Estimates from a network trained on simulations (not calculations)

[ML-r2SCAN] (20-21)-oriented NiV3Zr2 surface [P63/mmc]: work function Φ = 3.71 eV
[an ML model of the study of a defect (r2SCAN, against HSE06's band edges, with one trapped carrier's self-interaction removed)] TaAlO4 [Pbcn], S interstitial defect (remark: further charges may be stable): defect formation energy at mid-gap under the most favorable growth conditions = 4.42 eV
[ML-HSE06] Mo10Ag6O33 [P-1], N incorporated on the O sublattice (remark: further charges may be stable): ε(0/−) − Ev = 0.87 eV
[ML-r2SCAN+rVV10 on a learned potential's paths] SnSe [Pnma], Se diffusion via vacancies, ion charge: -2, path: the easiest: barrier height for migration = 0.65 eV
[an ML model of the study of a defect (r2SCAN, against HSE06's band edges)] BiY3O6 [R-3], Co incorporated on the Y sublattice (remark: further charges may be stable): defect formation energy at mid-gap under the most favorable growth conditions = 0.37 eV
[ML-r2SCAN] Pd2Zn2TlO5 [I41/a]: modulus of elasticity in shear = 38.9 GPa
[ML-r2SCAN] Ru6NiTa5 [Immm]: predicted Eg = 0.00 eV
[ML-r2SCAN+rVV10] InBi16GdP6Te18 [P1]: modulus of elasticity in shear = 16.2 GPa
[ML-r2SCAN] Ni2NbP2 [P-3m1]: modulus of elasticity in shear = 78 GPa
[ML-r2SCAN] NaNbOF4·H2O [Pna21]: valence-band hole effective mass = 20.1 m₀
[ML-r2SCAN+rVV10] ordered Mg0.25Zn0.75Se [Pmn21]: bulk elastic modulus = 63 GPa
[ML-HSE06 with spin–orbit coupling] Zn0.75Mg0.25S0.5Se0.5/Zn0.75Cd0.1875Mg0.0625S0.375Se0.625 interface, strained to Zn0.875Cd0.125Se (001) (remark: this method failed a lab check): Ec(Zn0.75Cd0.1875Mg0.0625S0.375Se0.625) - Ec(Zn0.75Mg0.25S0.5Se0.5) = -0.29 eV
[ML-HSE06] MoTl3Ba2Rb9O14 [P1], N incorporated on the O sublattice (remark: further charges may be stable): ε(0/−) − Ev = 1.83 eV
[ML-r2SCAN] YCuS2 [P21/c] (remark: without LO-TO splitting): highest Γ-point phonon frequency = 331 1/cm
[ML-r2SCAN+rVV10 with HSE06 band edges] CaMg2Sb2(0001) [P-3m1]/bismuth telluride (0001) [R-3m] interface: Ev(CaMg2Sb2) - Ev(Bi2Te3) = 1.22 eV
[ML-r2SCAN+rVV10] non-crystalline Hf0.58Y0.42OxNy (N/(N+O) = 0.41) (remark: a learned potential made the glass): formation energy E_f = -2.92 eV per atom